C$_{14}$H$_{13}$CuN$_{3}$OAs [P-1, #2] / ML-r2SCAN+rVV10 / energy separation to the next conduction band of the same spin: 0.04 eV
ZnVS$_{3}$ [Cmc2$_{1}$, #36] / ML-r2SCAN / energy separation to the next conduction band of the same spin: 0.02 eV
MgVAsF12 [P21] / ML-r2SCAN+U / energy separation to the next conduction band of the same spin: 0.01 eV
C$_{8}$H$_{8}$EuNO$_{9}$ [P-1, #2] / ML-r2SCAN+rVV10 / energy separation to the next conduction band of the same spin: 0.02 eV
Sr$_{2}$NiZrO$_{6}$ [Fm-3m, #225] / ML-r2SCAN+U / energy separation to the next conduction band of the same spin: 0.03 eV
C$_{16}$H$_{20}$Br$_{2}$InMo$_{4}$O$_{10}$ [P-1, #2] / ML-r2SCAN+rVV10 / energy separation to the next conduction band of the same spin: 0.04 eV
MnTiCuO$_{5}$ [P1, #1] / ML-r2SCAN+U / energy separation to the next conduction band of the same spin: 0.25 eV
K$_{2}$ZnNp$_{2}$S$_{6}$ [C2/m, #12] / ML-r2SCAN+rVV10 / energy separation to the next conduction band of the same spin: 0.02 eV
BaCo$_{2}$(PO$_{4}$)$_{2}$ [R-3, #148] / ML-r2SCAN+U / energy separation to the next conduction band of the same spin: 0.39 eV
Cr$_{5}$(P$_{2}$O$_{7}$)$_{4}$ [P-1, #2] / ML-r2SCAN+U / energy separation to the next conduction band of the same spin: 0.03 eV
BiMnO(PO4) [P-1] / ML-r2SCAN+U / energy separation to the next conduction band of the same spin: 0.12 eV
MgMo$_{2}$O$_{2}$(PO$_{4}$)$_{2}$ [P-1, #2] / ML-r2SCAN+U / energy separation to the next conduction band of the same spin: 0.17 eV
ReAsPbO$_{7}$ [I-4m2, #119] / ML-r2SCAN / energy separation to the next conduction band of the same spin: 0.07 eV
Th2MoWO8 [Cmmm] / ML-r2SCAN+U / energy separation to the next conduction band of the same spin: 0.62 eV
VCrSn$_{2}$F$_{9}$ [Pm, #6] / ML-r2SCAN+U / energy separation to the next conduction band of the same spin: 0.41 eV
Mn$_{4}$V$_{2}$HO$_{12}$ [I4mm, #107] / ML-r2SCAN+U / energy separation to the next conduction band of the same spin: 0.07 eV
RuS$_{3}$Cl$_{8}$ [P-1, #2] / ML-r2SCAN+rVV10 / energy separation to the next conduction band of the same spin: 0.03 eV
La$_{9}$Ce$_{3}$PuAg$_{4}$Bi$_{3}$S$_{26}$ [Pmc2$_{1}$, #26] / ML-r2SCAN / energy separation to the next conduction band of the same spin: 0.02 eV
C$_{12}$H$_{36}$Cl$_{3}$NiO$_{6}$Se$_{6}$ [R-3, #148] / ML-r2SCAN+rVV10 / energy separation to the next conduction band of the same spin: 0.77 eV
Bi$_{2}$Mn$_{5}$O$_{16}$ [Pc, #7] / ML-r2SCAN / energy separation to the next conduction band of the same spin: 0.06 eV
FrCrMo2O8 [P-3m1] / ML-r2SCAN+U / energy separation to the next conduction band of the same spin: 0.03 eV
NaGdP$_{4}$O$_{12}$ [P2$_{1}$/c, #14] / ML-r2SCAN / energy separation to the next conduction band of the same spin: 0.00 eV
U$_{2}$O$_{3}$S [C2/m, #12] / ML-r2SCAN+rVV10 / energy separation to the next conduction band of the same spin: 0.03 eV
Li$_{6}$Cr$_{2}$O$_{7}$ [P-1, #2] / ML-r2SCAN+U / energy separation to the next conduction band of the same spin: 0.05 eV
EuAg$_{2}$AlF$_{8}$ [P-1, #2] / ML-r2SCAN / energy separation to the next conduction band of the same spin: 1.66 eV
RaVO$_{3}$ [P2$_{1}$/m, #11] / ML-r2SCAN+U / energy separation to the next conduction band of the same spin: 0.04 eV
NaAgFe$_{2}$Br$_{8}$ [P-3, #147] / ML-r2SCAN+U+rVV10 / energy separation to the next conduction band of the same spin: 0.01 eV
Ra$_{3}$FeO$_{4}$ [R-3c, #167] / ML-r2SCAN+U / energy separation to the next conduction band of the same spin: 0.23 eV
Cu$_{2}$MnZrS$_{4}$ [I-42m, #121] / ML-r2SCAN / energy separation to the next conduction band of the same spin: 0.09 eV
Mn3Bi(PO4)4 [Pm] / ML-r2SCAN+U / energy separation to the next conduction band of the same spin: 0.30 eV
LiNpCl6 [R-3] / ML-r2SCAN+rVV10 / energy separation to the next conduction band of the same spin: 0.04 eV
silver orthomolybdate [Cmcm, #63] / ML-r2SCAN+U / energy separation to the next conduction band of the same spin: 0.26 eV